# Estimates from a network trained on simulations for possibly hypothetical materials

Crystal  Space group  System  Functional  Remark  Result
IrSr<sub>2</sub>Ge<sub>2</sub>  C2/m, No. 12  (0 0 1) slab  ML-r²SCAN  -  workfunction 2.53 eV
GaSb (110) (F-43m)/ZrGeTe<sub>4</sub> (010) (Cmc2<sub>1</sub>)  -  -  ML-r²SCAN+rVV10  this method failed a lab check  interface separation energy 0.26 J m-2
Sr<sub>2</sub>SeTe  R-3m, No. 166  -  ML-r²SCAN  -  static k value 10.4
Nb<sub>3</sub>P<sub>4</sub>  C2, No. 5  -  ML-r²SCAN+rVV10  -  rigidity modulus 98 GPa